# Output of a DFT surrogate for possibly hypothetical materials

When monoclinic Ca3Mg9Al2N10 [C2/c] is calculated with ML-HSE06, the predicted energy band gap is 3.16 eV.
When monoclinic Na2AcScTe4 [P2/m] is calculated with ML-HSE06, the predicted energy band gap is 1.73 eV.
We ran ML-HSE06 on triclinic CsRa2Y4Ta3O15 [P-1] and found that its predicted energy band gap is 0.91 eV.
We ran ML-HSE06 on YbCl2 [Pbca] and found that its predicted energy band gap is 3.51 eV.
We ran ML-HSE06 on NaLiGeF6 [P312] and found that its predicted energy band gap is 8.94 eV.
When trigonal palladium metaarsenate [P-31m] is calculated with ML-HSE06, the predicted energy band gap is 3.44 eV.
We ran ML-HSE06 on Li2PbSnBr6 [R3] and found that its predicted energy band gap is 3.72 eV.
We ran ML-HSE06 on monoclinic Ba2ZnF8 [Cc] and found that its predicted energy band gap is 1.56 eV.
When Ba5Sr2Sc2Ag2PdO3 [P1] is calculated with ML-HSE06, the predicted energy band gap is 0.00 eV.
We ran ML-HSE06 on tetragonal K4TeO [P4/mmm] and found that its predicted energy band gap is 2.59 eV.
We ran ML-HSE06 on tetragonal Ba3Na3Ga7O16 [P-4m2] and found that its predicted energy band gap is 4.41 eV.
We ran ML-HSE06 on trigonal GdMg2SiSe4 [P-3m1] and found that its predicted energy band gap is 0.97 eV.
We ran ML-HSE06 on monoclinic Y(NO2)(NO3)4 [C2] and found that its predicted energy band gap is 4.79 eV.
When AsPSe4 [F-43m] is calculated with ML-HSE06, the predicted energy band gap is 1.41 eV.
We ran ML-HSE06 on MgFe2Pt3O8 [Pnma] and found that its predicted energy band gap is 0.65 eV.
When orthorhombic Cs2NaGaP2 [Ibam] is calculated with ML-HSE06, the predicted energy band gap is 2.04 eV.